Output of a DFT surrogate (not simulated directly):

According to ML-r2SCAN+rVV10, Pt4Sb in #68 has an E_f of -0.12 eV/atom.